compound  symmetry  system  functional  remark  result
Ru host with Ga solute at T = 600 K  -  -  ML-DFT-r2SCAN  -  grain boundary segregation free energy -0.53 eV
Si0.1875Ge0.6875Sn0.125/Si1−xGex (x = 0.4375) interface, coherently strained to (001)-oriented Si0.25Ge0.75  -  -  ML-HSE06 with spin–orbit coupling  this method failed a lab check  CBO (second layer relative to the first layer) -0.31 eV
GeS10Zn9  I4/m, #87  -  ML-DFT-r2SCAN  -  me* 0.46 mₑ
single-layer phosphorene contacted by Sn(100)  -  -  ML-r2SCAN+rVV10  -  work of separation without relaxation 0.46 J m⁻²
Cu2HgAl2Te5  C2221  interstitial Ti  an ML model of the study of a defect (r2SCAN+rVV10, against HSE06's band edges)  further charges may be stable  ΔEf of the defect at midgap under optimal growth conditions for its formation 2.54 eV
Ca2Mg4Ir3O12 (calcium magnesium iridium oxide)  Pnma, #62  -  ML-PBE0  -  clamped-ion dielectric permittivity ε(∞) 6.04
LiMn2Ag3Cl8 (lithium manganese silver chloride)  P2_1/c, #14  -  ML-r2SCAN+U  -  heat of formation -1.27 eV atom⁻¹
amorphous SiO2-La2O3-ZrO2 (38.3 mol% ZrO2 and 19.8 mol% La2O3, balance SiO2)  -  -  ML-r2SCAN+rVV10  a learned potential made the glass  ρ 4.81 g/cm3
amorphous SiO2/HfO2 gate stack with 50% Ba–50% Tc oxide dipole layer  -  -  ML-DFT-r2SCAN  a learned potential made the glass; this method failed a lab check; the HfO2 is largely crystalline  shift in threshold voltage -0.876 V
Fe4Ni3PtSi16 (iron nickel platinum silicide)  P4/mmm, #123  -  ML-DFT-r2SCAN  -  heat of formation -0.29 eV atom⁻¹
a-Sc2Zr2O7/InAlAs2 interface  -  -  ML-r2SCAN with hybrid band edges  a learned potential made the glass; this method failed a lab check  CBO (insulator relative to the semiconductor) 1.56 eV
amorphous SiO2/HfO2 with an oxide layer of 75% Ho and 25% Te  -  -  ML-DFT-r2SCAN  a learned potential made the glass; this method failed a lab check; the HfO2 is largely crystalline  shift in threshold voltage -0.391 V
LaTmSnPdRu  P-31c  -  ML-DFT-r2SCAN  4f levels left out  estimated band gap Eg 0.00 eV
Hf15Al3Si3Ru5  P1  -  ML-DFT-r2SCAN  -  heat of formation -0.60 eV atom⁻¹
MgBeSe2 (magnesium beryllium selenide)  P-4m2, #115  (001)-oriented surface, from the bulk band edges  ML-r2SCAN+rVV10  -  valence band maximum below the vacuum level 6.04 eV
Pb(SCN)2 (lead sulfocyanate)  C2/c, #15  -  ML-DFT-HSE06  -  estimated band gap Eg 3.53 eV
ZrRhSi  P21/m  -  ML-DFT-r2SCAN  without LO-TO splitting  top zone-centre optical mode 390 1/cm
bilayer of Fe2PSe2  -  -  ML-r2SCAN+rVV10  this method failed a lab check  interfacial work of separation 0.374 J m⁻²
Hf4Ti4GaBN10  R3  -  ML-r2SCAN+rVV10  -  estimated band gap Eg 0.00 eV
Sb2Si  P2_1/c, #14  (010)-oriented surface  ML-r2SCAN+rVV10  -  γ_surf 0.36 J m⁻²
amorphous La47S35Si18 oxide  -  -  an ML model of a learned potential  -  ρ 4.45 g/cm3
BiSe2(100) (C2/m)/ZnSe2(100) (Pa-3) junction  -  -  ML-r2SCAN+rVV10 with HSE06 band edges  -  VBO (film relative to the substrate) -0.18 eV
Ba3MgS3Te2  P6_3/m, #176  (10-10)-oriented surface  ML-r2SCAN+rVV10  -  γ_surf 0.42 J m⁻²
InP(100)/Zr6FeAl2 interface  -  -  ML-r2SCAN with HSE06 band edges  this method failed a lab check  Schottky barrier height for electrons 0.24 eV